Surrogate-model predictions

Calculations on Pm-3m ThTe(111) on I4/mcm CuAl2(101) with surrogate r²SCAN+rVV10 yield a work of separation per unit area of 2.24 J/m2.

Calculations on P-3m1 CaMg2Sb2(0001) on R-3c AlF3(0001) with surrogate r²SCAN+rVV10 yield a work of separation per unit area of 1.1 J/m2.

With surrogate r²SCAN+rVV10, we obtain for Pnma MoGe2(001) on I4/mcm Mo5Si3(101) a work of separation per unit area of 3.97 J/m2.

Calculations on F-43m TmNiSb(110) on R3m RbIO3(11-20) with surrogate r²SCAN+rVV10 yield a work of separation per unit area of 2.27 J/m2.